Surrogate-model predictions.

Calculations on a-Hf-Ti-Ta-O (cation ratio Hf:Ti:Ta = 40:39:21) with ML-r²SCAN with HSE06's shift (remark: a learned potential made the glass; this method failed a lab check) yield a predicted Tauc gap of 4.28 eV. Calculations on a-Al-Mg-B-Si-O (cation ratio Al:Mg:B:Si = 63:16:14:7) with ML-r²SCAN with HSE06's shift (remark: a learned potential made the glass; this method failed a lab check) yield a predicted Tauc gap of 5.70 eV. With ML-r²SCAN with HSE06's shift, we obtain for amorphous Ge21In21Se45Te13 (remark: a learned potential made the glass; this method failed a lab check) a predicted Tauc gap of 0.95 eV. With ML-r²SCAN with HSE06's shift, we obtain for amorphous P/Hf-doped Al₂O₃ (19 cation % P and 5 cation % Hf) (remark: a learned potential made the glass; this method failed a lab check) a predicted Tauc gap of 6.26 eV. With ML-r²SCAN with HSE06's shift, we obtain for a-Ti-Ta-Zr-O (cation ratio Ti:Ta:Zr = 47:42:11) (remark: a learned potential made the glass; this method failed a lab check) a predicted Tauc gap of 4.24 eV. Calculations on a-Si-Sr-B-O (cation ratio Si:Sr:B = 53:36:11) with ML-r²SCAN with HSE06's shift (remark: a learned potential made the glass; this method failed a lab check) yield a predicted Tauc gap of 6.25 eV. With ML-r²SCAN with HSE06's shift, we obtain for amorphous Al/Nb-doped WO₃ (7 cation % Al and 5 cation % Nb) (remark: a learned potential made the glass; this method failed a lab check) a predicted Tauc gap of 4.00 eV. With ML-r²SCAN with HSE06's shift, we obtain for amorphous germanium-antimony-tellurium (3 at.% Ge, 34 at.% Sb and 63 at.% Te) (remark: a learned potential made the glass; this method failed a lab check) a predicted Tauc gap of 0.65 eV. With ML-r²SCAN with HSE06's shift, we obtain for amorphous P66Al19Ba15 oxide (remark: a learned potential made the glass; this method failed a lab check) a predicted Tauc gap of 7.31 eV. Calculations on a-Al-Ga-La-Si-O (cation ratio Al:Ga:La:Si = 34:32:19:15) with ML-r²SCAN with HSE06's shift (remark: a learned potential made the glass; this method failed a lab check) yield a predicted Tauc gap of 5.31 eV. Calculations on amorphous germanium-silicon-selenium (30 at.% Ge, 38 at.% Si and 32 at.% Se) with ML-r²SCAN with HSE06's shift (remark: a learned potential made the glass; this method failed a lab check) yield a predicted Tauc gap of 1.07 eV. With ML-r²SCAN with HSE06's shift, we obtain for amorphous tungsten-antimony-tellurium (6 at.% W, 10 at.% Sb and 84 at.% Te) (remark: a learned potential made the glass; this method failed a lab check) a predicted Tauc gap of 0.55 eV. With ML-r²SCAN with HSE06's shift, we obtain for a-Si-B-Ta-Li-O (cation ratio Si:B:Ta:Li = 59:23:9:9) (remark: a learned potential made the glass; this method failed a lab check) a predicted Tauc gap of 5.72 eV. Calculations on a-Ta-Ba-Nb-O (cation ratio Ta:Ba:Nb = 75:15:10) with ML-r²SCAN with HSE06's shift (remark: a learned potential made the glass; this method failed a lab check) yield a predicted Tauc gap of 4.58 eV. With ML-r²SCAN with HSE06's shift, we obtain for a-Al-P-Mg-Hf-O (cation ratio Al:P:Mg:Hf = 69:11:10:10) (remark: a learned potential made the glass; this method failed a lab check) a predicted Tauc gap of 6.05 eV. With ML-r²SCAN with HSE06's shift, we obtain for a-Hf₁₇Zr₁₅.₆Sc₂.₈O₅₄.₉N₉.₇ (remark: a learned potential made the glass; this method failed a lab check) a predicted Tauc gap of 3.90 eV. Calculations on amorphous Si75Co25 oxynitride with 36% N with ML-r²SCAN with HSE06's shift (remark: a learned potential made the glass; this method failed a lab check) yield a predicted Tauc gap of 4.07 eV. Calculations on a-(Hf₀.₆₁Zr₀.₃Si₀.₀₉)O₂ with ML-r²SCAN with HSE06's shift (remark: a learned potential made the glass; this method failed a lab check) yield a predicted Tauc gap of 5.34 eV. Calculations on amorphous Si76La18Ba6 oxide with ML-r²SCAN with HSE06's shift (remark: a learned potential made the glass; this method failed a lab check) yield a predicted Tauc gap of 6.54 eV. With ML-r²SCAN with HSE06's shift, we obtain for a-Ta-Ti-Hf-Nb-O (cation ratio Ta:Ti:Hf:Nb = 53:24:17:6) (remark: a learned potential made the glass; this method failed a lab check) a predicted Tauc gap of 4.36 eV. Calculations on amorphous Te42Pb28Bi24Ti6 oxide with ML-r²SCAN with HSE06's shift (remark: a learned potential made the glass; this method failed a lab check) yield a predicted Tauc gap of 3.42 eV. Calculations on a-In-W-Al-Ga-O (cation ratio In:W:Al:Ga = 64:19:9:8) with ML-r²SCAN with HSE06's shift (remark: a learned potential made the glass; this method failed a lab check) yield a predicted Tauc gap of 3.44 eV. Calculations on amorphous Si48Nb34Hf18 oxide with ML-r²SCAN with HSE06's shift (remark: a learned potential made the glass; this method failed a lab check) yield a predicted Tauc gap of 4.62 eV. With ML-r²SCAN with HSE06's shift, we obtain for a-(Ga₀.₉La₀.₁)₂O₃ (remark: a learned potential made the glass; this method failed a lab check) a predicted Tauc gap of 3.76 eV.